Estimates, from a fitted model

For each compound: ML-estimated average volume per atom [Å³]; ML-estimated linear coefficient of thermal expansion [10⁻⁶ K⁻¹]; ML-estimated temperature of fusion [K]; ML-estimated bulk modulus K [GPa]; ML-estimated highest zone-centre phonon frequency [cm⁻¹]
Rb2PbBr6 | 34.8 38.4 730 12.8 191
Mg10Ge3Na4O18 | 10.63 12.4 1900 111 727
SrSiSnO4 | 15.19 10.7 1400 62 951
CaGe3O6 | 12.55 9.0 1400 103 850
MnN3S4Br3 | 24.8 25.6 450 13.2 1150
EuCeH14S7Cl6 | 16.99 20.7 540 16.4 2265
TeFeO4 | 11.92 8.2 1300 111 820
CuHg2AlO4 | 13.54 7.1 1300 113 790
Zr1.05Ru0.95O4 | 11.01 5.6 2000 224 733
FeNiSn3 | 18.52 15.6 1000 98 230
Tb3Ti2Ga3 [#193] | 21.8 11.8 1600 79 240
RbBa2I5 [P21/c] | 44.4 36.4 890 15.4 110
BaCa2O3F2 | 15.10 17.5 1600 80 629
CaK(TaS4)2 | 24.9 17.0 1200 27.2 466
K3ScBr6 | 34.3 31.9 920 14.5 248
ErAl2HfF13 | 12.88 6.6 1200 88 712
La2TlSb6ClO20 | 14.44 8.3 1500 111 839
Dy3In2S7 | 22.7 10.6 1500 72 349
Rb2Fe3O4 | 16.17 18.4 1400 55 644
Ru5H20.24F1.76Si12O14 | 12.78 19.7 630 20.5 2586
Mn5N3ClO12 | 12.49 17.8 1000 66 1424
CuNb2F12 | 13.80 20.3 630 19.3 784
ZnP4H18C2Br2O15 | 10.83 28.0 500 19.6 3111
MoH8C6S3 | 12.27 26.5 480 10.5 3085
SnB3SeO3 [#2] | 14.63 11.8 990 43.5 1455
YbAl1.6Ga0.4Ru | 17.54 11.8 1500 115 360
Ta2Cd | 18.56 8.1 2000 155 196
Na6P4Pb3Se16 [R3m] | 26.6 23.6 850 23.6 450
Sr2Eu3Zn2Ni2O12 | 12.16 10.3 1600 143 658
SrSi2S7Ti | 22.3 10.9 1200 39.1 608
La6I3O7F | 21.2 17.0 1900 48.0 560
Sc2Zr3C2N3 | 12.27 7.1 2900 212 657